Machine-learning estimates, not calculations

formula, theory, remark, result
R-3m PtCoO2(01-12) on Fm-3m ThGe(100), ML-r2SCAN+rVV10, -, interface separation energy 2.59 J/m^2
film of cubic Laves phase NdPt2(100) on orthorhombic Sr3As4(010), ML-r2SCAN+rVV10, this method failed a lab check: work of separation, interface separation energy 1.89 J/m^2
Fm-3m BaTe(100) on Pmmn CrSBr(001), ML-r2SCAN+rVV10, -, interface separation energy 0.27 J/m^2
Ga(010) on Al-ended Nb2AlC(0001) (211 MAX structure), ML-r2SCAN+rVV10, "this method has passed no lab check, and failed one on pairs that react", work of interfacial separation per unit area 2.35 J/m^2
film of cubic Ni3Ge(110) on orthorhombic Sr2PdO3(001), ML-r2SCAN+rVV10, this method failed a lab check: work of separation, interface separation energy 1.88 J/m^2
Sc(0001) on RuB2(110) (ruthenium diboride structure), ML-r2SCAN+rVV10, "this method has passed no lab check, and failed one on pairs that react", work of interfacial separation per unit area 4.77 J/m^2
Fm-3m LaSe(100) on Pnma SrIn2O4(001), ML-r2SCAN+rVV10, this method failed a lab check: work of separation, interface separation energy 1.43 J/m^2
film of monoclinic Pd7Se2(001) on cubic potassium magnesium fluoride (100), ML-r2SCAN+rVV10, this method failed a lab check: work of separation, interface separation energy 0.5 J/m^2